Estimated by a model fitted to DFT

sphalerite-type CdTe, Sn in place of one Cd atom beside a Sn_Cd substitution
functional: ML-HSE06
binding energy (positive if they attract) (Sn_Cd(0) + Sn_Cd(0) → Sn_Cd–Sn_Cd(0)): 0.27 eV

β-Si3N4, Ag on Si's site next to B on Si's site
functional: ML-estimated HSE06
remark: shallow levels aren't counted
ε(-2/-3) above the valence band maximum: 2.68 eV

wurtzite AlN, C interstitial paired with an O_i interstitial
functional: estimated HSE06
energy released by the reaction C_i(+2) + O_i(0) → C_i–O_i(+2): 2.48 eV

Hf0.5Zr0.5O2 in hafnia's polar orthorhombic form, with Hf and Zr in alternate (001) planes, Li at a site normally held by Hf with a single Hf vacancy as its nearest neighbour
functional: ML-predicted HSE06
binding energy (positive if they attract) (Li_Hf(-1) + v_Hf(-1) → Li_Hf–v_Hf(-2)): 1.41 eV

2H-MoS2, Al on the Mo sublattice with the Al-on-Mo substitution as its nearest neighbour
functional: ML-predicted HSE06
energy gain upon Al_Mo(-1) + Al_Mo(-1) + h⁺ → Al_Mo–Al_Mo(-1): 0.24 eV

4H-SiC, Cr on C's site next to Mg on C's site
functional: ML-predicted HSE06
binding energy, neutral complex from neutral partners: 1.95 eV

tetragonal SrTiO3, Al on Sr's site next to Ca on Sr's site
functional: ML-HSE06
binding energy when E_F lies at mid-gap: -0.1 eV

rutile TiO2, complex of substitutional Mo on the Ti sublattice and a Na atom at an interstitial site
functional: surrogate HSE06
fixed-charge binding energy (q = +2): -0.03 eV

zinc-blende ZnS, nearest-neighbor pair of a Sr atom occupying a Zn site and Fe in place of one Zn atom
functional: ML-estimated HSE06
binding energy (positive if they attract) (Fe_Zn(+1) + Sr_Zn(0) → Fe_Zn–Sr_Zn(+1)): 0.2 eV

silicon, Sc interstitial in charge state +1
functional: ML-estimated r2SCAN
rate-limiting migration barrier: 1.61 eV

wurtzite GaN, Hf_Ga-V_N pair
functional: ML-HSE06
remark: shallow levels aren't counted
+2/+1 thermodynamic level (from VBM): 2.14 eV

bixbyite In2O3, B_In-Mo_In complex
functional: ML-predicted HSE06
stabilization energy of the pair in B_In(0) + Mo_In(+2) → B_In–Mo_In(+2): 0.46 eV

C (Fd-3m), complex of substitutional O on the C sublattice and an extra, interstitial Cl atom
functional: estimated HSE06
energy released by the reaction O_C(-1) + Cl_i(0) → O_C–Cl_i(-1): 5.29 eV

Cu2O (Pn-3m), Li on Cu's site next to interstitial H
functional: ML-HSE06
remark: shallow levels aren't counted
thermodynamic charge transition level (+1/0) from the valence band: 0.9 eV

wurtzite ZnO (P63mc), In_Zn-Ti_Zn complex
functional: estimated HSE06
binding energy (positive if they attract) (In_Zn(+1) + Ti_Zn(+1) + e⁻ → In_Zn–Ti_Zn(+1)): -0.26 eV

monoclinic HfO2, Cu_Hf substitution next to interstitial O
functional: ML-predicted HSE06
remark: shallow levels aren't counted
transition level above valence band (-1/-2): 2.21 eV